crystal & symmetry & system & method & work function [eV] \\
\hline
SmSc3O & P21/c & (100) surface plane & ML-r2SCAN meta-GGA & 3.01 \\
Hf2Nb7Ge4F & I-4m2 & (001) surface plane & ML-DFT (PBEsol) & 3.43 \\
Pd4Si & P2/m & (111) surface plane & ML-r2SCAN meta-GGA & 4.86 \\
SrCuSn & P63/mmc & (10-12) surface & ML-r2SCAN meta-GGA & 3.43 \\
Zr3NbGePdPt5 & Pnma & (010) surface & ML-r2SCAN meta-GGA & 4.41 \\
FeVTe2 & Pmna & (001) surface plane & ML-r²SCAN+rVV10 & 4.58 \\
Ti2RuPd & P4/mmm & (212) surface plane & ML-r²SCAN+rVV10 & 4.00 \\
InAg2Te2 & I4/mmm & (102) surface plane & ML-r2SCAN meta-GGA & 4.79 \\
Lu3InC & Pm-3m & (210) surface plane & ML-r2SCAN meta-GGA & 3.26 \\
ZrW3Fe8 & P3m1 & (11-20) surface plane & ML-r2SCAN meta-GGA & 4.15 \\
AgAl & Pm-3m & (100) surface plane & ML-r2SCAN meta-GGA & 4.31 \\
LiAg2SnH4Pd & I-4m2 & (411) surface plane & ML-r2SCAN meta-GGA & 4.21 \\
WFeGa5 & P4/mmm & (100) surface plane & ML-r2SCAN meta-GGA & 4.44 \\
ScZr2 & P6/mmm & (11-21) surface plane & ML-r2SCAN meta-GGA & 3.35 \\
CoCu4Ga & P21/m & (100) surface plane & ML-r2SCAN meta-GGA & 4.61 \\
V2In5 & P4/mbm & (100) surface plane & ML-r2SCAN meta-GGA & 4.25 \\
scandium monocarbide (ScC) & P-6m2 & (20-21) surface plane & ML-r2SCAN meta-GGA & 3.14 \\
Ti7Be8RuC16 & P-1 & (1-10) surface plane & ML-r2SCAN meta-GGA & 3.96 \\
Mn5Ni6Ge & Immm & (100) surface plane & ML-r2SCAN meta-GGA & 4.45 \\
V2Cu3 & Cmcm & (041) surface plane & ML-r2SCAN meta-GGA & 4.24 \\
TmAl2S3 & P-3m1 & (10-11) surface plane & ML-r2SCAN meta-GGA & 3.95 \\
MgCu4Si2 & Cmmm & (041) surface plane & ML-r2SCAN meta-GGA & 4.31 \\
TiPd2 & I4/mmm & (001) surface plane & ML-DFT (PBEsol) & 4.68 \\
MnFe2Pd & P4/mmm & (211) surface plane & ML-r2SCAN meta-GGA & 4.21 \\